Within ML-r²SCAN, the tetragonal HfInIr2(110) surface (I4/mmm) is found to have a work function of 4.13 eV.
monoclinic BCoLaSiY5 (P21/c) was studied in ML-r²SCAN, where its estimated band gap equals 0.00 eV.
Within ML-r2SCAN+D3, amorphous Ge43Se12Te45 (remark: a learned potential made the glass) is found to have a formation energy of 0.01 eV/atom.
Within ML-r²SCAN, a single Y ↔ Ru site swap in O7Ru2Y2 pyrochlore (charge: 0) is found to have an energy to exchange two nearby atoms of 2.93 eV.